Predictions of a model fitted to DFT for known or invented materials

Compound  Symmetry  System  Functional  Remark  Transition level above valence band (0/-1) [eV]
InAl2N3  Cc  N interstitial  ML-hybrid DFT (HSE06)  further charges may be stable  2.62
InB7As8  F-43m  Mg on In's site  ML-DD-RSH-CAM  further charges may be stable  0.08
BaMgBeTe3  Cmcm  substitutional Li impurity at the Be site  ML-hybrid DFT (HSE06)  further charges may be stable  0.01
SiSn2Se2S2  Ama2  N on S's site  ML-hybrid DFT (HSE06)  further charges may be stable  0.18
WS2  P63/mmc  S on W's site  ML-hybrid DFT (HSE06)  further charges may be stable  0.88
Ga2SiTe5  C2  substitutional Sb impurity at the Te site  ML-hybrid DFT (HSE06)  further charges may be stable  0.38
Ni2Sc2O7  Fd-3m  missing Sc atom  ML-r2SCAN with HSE06 band edges  further charges may be stable  1.04
Na2ScIO6  R3  Na vacancy  ML-r2SCAN with HSE06 band edges  further charges may be stable  1.38